Rough figures, taken from calculations and perturbed at random

| Compound | Space group | System | Theory | Result |
|---|---|---|---|---|
| alpha-Al<sub>2</sub>O<sub>3</sub> | - | C dopant on an O site paired with a Zr dopant on an Al site | approximate HSE06 | transition level below conduction band (+1/0) 5.06 eV |
| HfO<sub>4</sub>Si | I4<sub>1</sub>/amd, no. 141 | oxygen divacancy | approximate HSE06 | transition level below conduction band (-2/-3) 0.85 eV |
| HfZrO4 | Pc | C on O's site next to Y on Zr's site, an ordered alloy | approximate HSE06 | transition level below conduction band (+2/+1) 2.4 eV |
| tetragonal GeO<sub>2</sub> | - | As dopant on a Ge site paired with a missing O atom | approximate HSE06 | transition level below conduction band (+1/-1) 0.06 eV |